Output of a DFT surrogate for real and hypothetical materials (not first-principles results).

Crystal & Symmetry & Functional & λ$_{dip}$ (reflectance) [nm] \\
\hline
ordered Ca$_{0.5}$Ba$_{0.5}$Rh$_2$ & F$\bar{4}$3m, No. 216 & ML-r²SCAN & 445 \\
Zr$_3$Si & I4/mmm, No. 139 & ML-r²SCAN & 532 \\
ErRhSn & P$\bar{6}$2m, No. 189 & ML-r²SCAN & 692 \\
La6Pt23Mn & Fm-3m & ML-r²SCAN & 578 \\
Ba$_3$Al$_8$GaPt$_3$ & Pm, No. 6 & ML-r²SCAN & 466 \\
Ba$_3$PdY$_3$Bi$_2$ & P$\bar{6}$2m, No. 189 & ML-r2SCAN+rVV10 & 540 \\
ordered MgSi$_{1.5}$Sn$_{1.5}$Ni & C2/m, No. 12 & ML-r²SCAN & 527 \\
Tl2HfSnTe4 & P2/m & ML-r2SCAN+rVV10 & 464 \\
LaRhSi$_3$ & Imm2, No. 44 & ML-r²SCAN & 512 \\
TaPd9Al2 & P4/mmm & ML-r²SCAN & 499 \\
Li$_2$Bi & Cmcm, No. 63 & ML-r²SCAN & 532 \\
Sm$_4$Ag$_3$Zn & Pmm2, No. 25 & ML-r²SCAN & 416 \\
Y4Se2S & C2/m & ML-r²SCAN & 412 \\
GaIr$_2$ & Fm$\bar{3}$m, No. 225 & ML-r²SCAN & 565 \\
IrPt$_3$Si$_2$ & I$\bar{4}$2d, No. 122 & ML-r²SCAN & 563 \\
Al6In12Ga4B5Pd18 & P4/mmm & ML-r²SCAN & 554 \\
Sb$_7$Bi$_2$Te$_2$ & Imm2, No. 44 & ML-r²SCAN & 596 \\
NaAg$_5$F$_8$ & I$\bar{4}$, No. 82 & ML-r2SCAN+rVV10 & 578 \\
YAuGa$_3$ & Cmcm, No. 63 & ML-r²SCAN & 500 \\
Sc$_3$Ti$_2$In$_{10}$Te$_{20}$ & P3, No. 143 & ML-r2SCAN+rVV10 & 553 \\
AgHf3S6 & P-42m & ML-r2SCAN+rVV10 & 621 \\
AuSi$_6$Ga & P$\bar{1}$, No. 2 & ML-r²SCAN & 574 \\
Zr$_3$Si$_4$Ni$_3$Sn$_2$Rh$_3$ & I$\bar{4}$m2, No. 119 & ML-r²SCAN & 527 \\
Zr3Ni4Sn2 & P-3m1 & ML-r²SCAN & 581 \\
MgTm2P3 & P-3m1 & ML-r²SCAN & 525 \\
CoIr & R$\bar{3}$m, No. 166 & ML-r²SCAN & 525 \\
TiV$_4$Ga & Cmmm, No. 65 & ML-r²SCAN & 483 \\
Ca$_2$CuZn & P4/mmm, No. 123 & ML-r²SCAN & 531 \\
SrZn2SnAl & P21/c & ML-r²SCAN & 646 \\
Ba$_5$La$_2$Al$_8$Ni & C2/m, No. 12 & ML-r²SCAN & 484 \\
RuPtAc & F$\bar{4}$3m, No. 216 & ML-r²SCAN & 467 \\
Ti$_2$Se$_2$Pt & I4/mmm, No. 139 & ML-r²SCAN & 514 \\